Q: What does ML-r2SCAN and r2SCAN+rVV10 give for monoclinic AuCsKP (#9)?
A: The static dielectric constant is 11.6.